These calculated values have been blurred a little, so none is exact

approximate HSE06 gives a nearest-neighbor Sc_Hf–Si_Hf pair in orthorhombic hafnium dioxide (HfO₂) [Pca2₁, no. 29] a (−1/−2) charge transition level above the VBM of 4.87 eV.